Predictions of a model fitted to DFT (not calculations):

With ML-r2SCAN, we obtain for BaOs on amorphous SiO2 (remark: a learned potential made the glass; this method failed a lab check) an effective work function of 2.83 eV.

With ML-r2SCAN, we obtain for crystalline Nb3Pt on amorphous ZrO2 with 4.5 O/nm² between them (remark: a learned potential made the glass; this method failed a lab check) an effective work function of 3.92 eV.

Calculations on amorphous HfSiO4 with a Cd3Mo overlayer with ML-r2SCAN (remark: a learned potential made the glass; this method failed a lab check) yield an effective work function of 4.02 eV.

Calculations on amorphous Al2O3 with a Ru3Cr overlayer, interfacial oxygen 4.5 nm⁻² with ML-r2SCAN (remark: a learned potential made the glass; this method failed a lab check) yield an effective work function of 5.03 eV.

Calculations on amorphous Al2O3 with a crystalline Ti3AlN4 overlayer with ML-r2SCAN (remark: a learned potential made the glass; this method failed a lab check) yield an effective work function of 3.26 eV.

Calculations on amorphous HfO2 with a Pt3Mn overlayer with ML-r2SCAN (remark: a learned potential made the glass; this method failed a lab check) yield an effective work function of 4.90 eV.

With ML-r2SCAN, we obtain for amorphous Al2O3 with a Zn3Cd overlayer, interfacial oxygen 2 nm⁻² (remark: a learned potential made the glass; this method failed a lab check) an effective work function of 4.44 eV.

Calculations on crystalline V3Pd on amorphous HfO2 with 7 O/nm² between them with ML-r2SCAN (remark: a learned potential made the glass; this method failed a lab check) yield an effective work function of 4.15 eV.

Calculations on Ca3Hf on amorphous HfO2 with ML-r2SCAN (remark: a learned potential made the glass; this method failed a lab check) yield an effective work function of 3.25 eV.

Calculations on amorphous HfO2 with a largely disordered Ni3Zr overlayer, interfacial oxygen 7 nm⁻² with ML-r2SCAN (remark: a learned potential made the glass; this method failed a lab check) yield an effective work function of 4.25 eV.

Calculations on amorphous SiO2 with a Pd3Sn overlayer with ML-r2SCAN (remark: a learned potential made the glass; this method failed a lab check) yield an effective work function of 4.48 eV.

With ML-r2SCAN, we obtain for amorphous HfO2 with a V3Ti overlayer, interfacial oxygen 7 nm⁻² (remark: a learned potential made the glass; this method failed a lab check) an effective work function of 3.81 eV.

Calculations on amorphous ZrO2 with a Mg3Mo overlayer, interfacial oxygen 2 nm⁻² with ML-r2SCAN (remark: a learned potential made the glass; this method failed a lab check) yield an effective work function of 3.54 eV.

With ML-r2SCAN, we obtain for amorphous HfO2 with a largely disordered BaNi overlayer (remark: a learned potential made the glass; this method failed a lab check) an effective work function of 3.32 eV.

Calculations on amorphous ZrO2 with a Nb3Ta overlayer with ML-r2SCAN (remark: a learned potential made the glass; this method failed a lab check) yield an effective work function of 3.92 eV.

Calculations on amorphous HfSiO4 with a crystalline Zr3Mo overlayer with ML-r2SCAN (remark: a learned potential made the glass; this method failed a lab check) yield an effective work function of 3.90 eV.

With ML-r2SCAN, we obtain for amorphous HfO2 with an Os3Ti overlayer, interfacial oxygen 7 nm⁻² (remark: a learned potential made the glass; this method failed a lab check) an effective work function of 4.73 eV.

Calculations on crystalline Zr3HfC4 on amorphous Al2O3 with ML-r2SCAN (remark: a learned potential made the glass; this method failed a lab check) yield an effective work function of 4.50 eV.

Calculations on crystalline OsPt on amorphous SiO2 with ML-r2SCAN (remark: a learned potential made the glass; this method failed a lab check) yield an effective work function of 5.15 eV.

Calculations on Ni3Nb on amorphous ZrO2 with 4.5 O/nm² between them with ML-r2SCAN (remark: a learned potential made the glass; this method failed a lab check) yield an effective work function of 4.40 eV.

Calculations on amorphous HfO2 with a crystalline W3TaN4 overlayer with ML-r2SCAN (remark: a learned potential made the glass; this method failed a lab check) yield an effective work function of 4.75 eV.

Calculations on amorphous HfO2 with a largely disordered LuPt overlayer, interfacial oxygen 4.5 nm⁻² with ML-r2SCAN (remark: a learned potential made the glass; this method failed a lab check) yield an effective work function of 3.71 eV.

With ML-r2SCAN, we obtain for amorphous HfSiO4 with a Zr3Mo overlayer, interfacial oxygen 4.5 nm⁻² (remark: a learned potential made the glass; this method failed a lab check) an effective work function of 3.94 eV.

With ML-r2SCAN, we obtain for amorphous HfO2 with a crystalline ScTi overlayer (remark: a learned potential made the glass; this method failed a lab check) an effective work function of 3.45 eV.